Estimates from a network trained on simulations for materials that may not exist (not calculations).

We ran ML-r2SCAN+U and HSE06 on ZnInVF6 (space group P312) and found that its εs is 14.7.

When NaTmS2(10-14) on top of GaAs(110) is calculated with ML-r2SCAN+rVV10 (remark: this method failed a lab check), the interfacial work of separation is 0.54 J/m2.